Machine-learning estimates for materials that may not exist (not first-principles results).

Ni5Zr9Ge2O28 [Cmc21]; ML-r2SCAN+U shifted to the HSE06 gap; refractive index at 589 nm (along c) 2.23
yttrium aluminum hydride YAlH6 [R-3m]; ML-r2SCAN shifted to the HSE06 gap; refractive index at 589 nm (along c) 2.40
NbLaSeI6 [P212121]; ML-r2SCAN+rVV10 shifted to the HSE06 gap; refractive index at 589 nm (along c) 2.95
barium zinc arsenide BaZn2As2 [P-3m1]; ML-r2SCAN shifted to the HSE06 gap; refractive index at 589 nm (along c) 4.04
MgZnBeS3 [Cc]; ML-r2SCAN+rVV10 shifted to the HSE06 gap; refractive index at 589 nm (along c) 2.24
cesium cadmium aluminum selenide CsCd2AlSe4 [I-42m]; ML-r2SCAN+rVV10 shifted to the HSE06 gap; refractive index at 589 nm (along c) 2.40
MgMnF4 [Cmmm]; ML-r2SCAN+U shifted to the HSE06 gap; refractive index at 589 nm (along c) 1.44
GdSbTe3 [R3m]; ML-r2SCAN shifted to the HSE06 gap+SOC; refractive index at 589 nm (along c) 4.31
ytterbium gold oxide YbAuO3 [Pbcm]; ML-r2SCAN shifted to the HSE06 gap; refractive index at 589 nm (along c) 2.37
HfCO3 [Immm]; ML-r2SCAN shifted to the HSE06 gap; refractive index at 589 nm (along c) 1.93
mercury palladium fluoride HgPdF6 [P-31c]; ML-r2SCAN+U+rVV10 shifted to the HSE06 gap; refractive index at 589 nm (along c) 1.97
lithium magnesium hafnium sulfide Li2MgHfS4 [I-4m2]; ML-r2SCAN shifted to the HSE06 gap; refractive index at 589 nm (along c) 2.67
InTlICl [C2/c]; ML-r2SCAN+rVV10 shifted to the HSE06 gap; refractive index at 589 nm (along c) 2.77
KOTiN [Ima2]; ML-r2SCAN shifted to the HSE06 gap; refractive index at 589 nm (along c) 2.14
silver aluminum zirconium selenide AgAlZrSe4 [I-4]; ML-r2SCAN+rVV10 shifted to the HSE06 gap; refractive index at 589 nm (along c) 2.77
SrCu2GeSe4 [I222]; ML-r2SCAN+rVV10 shifted to the HSE06 gap; refractive index at 589 nm (along c) 2.99